# Approximate values from a learned model for known or invented materials (not first-principles results)

ZnSc₂(SeO₃)₄ (P-1), Zn diffusion via vacancies, ion charge: 2, path: the easiest | ML-r²SCAN on a learned potential's paths | migration barrier 1.13 eV